Estimated by a model fitted to DFT

a film of Al(100) on Pt(110) was studied in ML-r2SCAN+rVV10, where its work of separation W<sub>sep</sub> equals 5.36 J/m^2.